Read every value below as a machine-learned estimate of what the stated method would give, not as a calculation or measurement. Some random noise has been added.

Modelling the Au interstitial with Cr at an interstitial site as its nearest neighbour in SiGe (remark: all defects neutral) with ML-predicted HSE06, one finds that the defect-pair binding energy is 0.9 eV.
With the ML-predicted HSE06 functional, the pair binding energy (energy of the isolated neutral defects minus that of the neutral pair) for GaAs with the Ga monovacancy sitting right next to La on the Ga sublattice works out to 1.0 eV.
Method: ML-predicted r2SCAN; property: dopant segregation energy; structure: the Hf (hcp)/Ge(110) heterointerface hosting substitutional C (remark: an idealized interface); value: about -1.60 eV.
The relaxed work of separation that ML-predicted r2SCAN+rVV10 assigns to NiAl(110) on TaN(11-20) (ε-TaN structure) with H at an areal density of 8.6 nm^-2 between them (remark: this method has passed no lab check, and failed one on pairs that react) is 1.0 J/m².
Note that the ML-predicted r2SCAN work of adhesion (energy per area to part the interface into relaxed surfaces, leaving the impurity where the energy is lower) for W(110)/PtCoO2(11-20) (delafossite structure) with a sheet density of 9.5e14 Cl atoms per cm² between film and substrate (remark: not checked against measurements) is 0.34 J/m².
Within ML-predicted r2SCAN, the impurity-modified work of separation for a layer of Re(0001) on a substrate of wolframite-type MgWO4(-111) with N at an areal density of 9.0 nm^-2 sandwiched between them (remark: not checked against measurements) comes to 0.1 J/m2.
Density functional theory with ML-predicted HSE06 puts the pair dissociation energy (energy needed to split the neutral pair into isolated neutral defects) for a pair of adjacent defects in germanium comprising one Na atom in an interstitial position and a single F interstitial at about 1.0 eV.
Q: What is the ML-predicted r2SCAN interfacial dopant segregation energy for a single Mo interstitial at the Si(001) face beneath a layer of Sc (remark: an idealized interface)? A: -2.0 eV.
The ML-predicted r2SCAN result for the work of separation after relaxation of the Sn(100)/Co-ended CoSi(111) (FeSi structure) boundary decorated with C at an areal density of 4.5 nm^-2 (remark: not checked against measurements) is 1.2 J/m².
Using ML-predicted r2SCAN, we find that the segregation energy (minimum dopant energy over interface sites minus its energy within the semiconductor) for an interface between La5Si3 (relaxed from COD 1531377) and Si(001) containing the Sc_i defect (remark: an idealized interface) is about -1.7 eV.
We report the ML-predicted r2SCAN+rVV10 relaxed work of separation (cost per unit area of detaching the film, with the impurity on the more favourable face) for Os(0001) deposited over Al at 8.9 atoms per nm² on tetragonal zirconia-type HfO2(101) (remark: this method failed a lab check: a work of adhesion's change between two substrates) as 2.01 J/m2.
Property: association energy (energy released on pairing, with all species neutral); system: vanadium on the Ge sublattice next to Y occupying one Si site in SiGe; ML-predicted HSE06 value: 3.1 eV.
For a complex of one vacancy and three Al on adjoining lattice sites in Si after capturing the Pd interstitial, the trapping energy (energy released when the neutral cluster binds one more neutral interstitial) at the ML-predicted HSE06 level of theory is about 3.07 eV.
With ML-predicted HSE06, the trap binding energy (last interstitial only, all species neutral, positive if trapped) for the Fe_i defect held at the vacancy-centred SnV cluster in Si is about 2.9 eV.
[ML-predicted HSE06] The incremental binding energy (separate cluster and interstitial minus the combined complex, all neutral) for the Cr interstitial added to the dopant-decorated vacancy Sn3V in silicon is about 2.5 eV.
ML-predicted HSE06 puts the pairing energy (isolated neutral defects minus neutral pair, positive if bound) for Al on the Si sublattice and an extra Mn atom between lattice sites side by side in SiGe, ordered as zinc blende (the real alloy is random) at 1.4 eV.
Method: ML-predicted HSE06; property: pair binding strength (energy by which the neutral pair lies below its separate neutral constituents); structure: the Nb interstitial in the first coordination shell of an interstitial Ag atom in Ge; value: 0.8 eV.
Here the dopant segregation energy for amorphous AlO1.29N0.14 on Si(001) with C occupying one Si site at the interface (remark: an idealized interface; a learned potential made the glass) is given by ML-predicted r2SCAN as -0.2 eV.
